{"compound": "InxAl1−xAs (x = 0.1875)–InAs1−xPx (x = 0.625) heterointerface on Ge(110)", "method": "ML-HSE06+SOC", "remark": "this method failed a lab check", "electron barrier from the first layer into the second [eV]": -0.43}
{"compound": "HgxMg1−xTe (x = 0.625)–MgTe heterointerface on CdTe(001)", "method": "ML-HSE06+SOC", "remark": "this method failed a lab check", "electron barrier from the first layer into the second [eV]": 1.45}
{"compound": "AlxGa1−xN (x = 0.1875)–InN heterointerface on In0.25Al0.75N(0001)", "method": "ML-HSE06+SOC", "remark": "this method failed a lab check", "electron barrier from the first layer into the second [eV]": -1.44}
{"compound": "In0.9375Al0.0625As0.875Sb0.125/Al0.375Ga0.625Sb on InP0.5625Sb0.4375(001)", "method": "ML-HSE06+SOC", "remark": "this method failed a lab check", "electron barrier from the first layer into the second [eV]": 1.11}
{"compound": "InAs1−xPx (x = 0.4375)–Al0.875Ga0.125As0.4375Sb0.5625 heterointerface on InP(110)", "method": "ML-HSE06+SOC", "remark": "this method failed a lab check", "electron barrier from the first layer into the second [eV]": 0.78}
{"compound": "ZnS–ZnS1−xTex (x = 0.1875) heterointerface on ZnS(110)", "method": "ML-HSE06+SOC", "remark": "this method failed a lab check", "electron barrier from the first layer into the second [eV]": -0.09}
{"compound": "InxGa1−xSb (x = 0.25)–In0.1875Al0.8125As0.5625Sb0.4375 heterointerface on InAs(001)", "method": "ML-HSE06+SOC", "remark": "this method failed a lab check", "electron barrier from the first layer into the second [eV]": 0.31}
{"compound": "AlxGa1−xN (x = 0.75)–InxGa1−xN (x = 0.1875) heterointerface on AlN(0001)", "method": "ML-HSE06+SOC", "remark": "this method failed a lab check", "electron barrier from the first layer into the second [eV]": -1.52}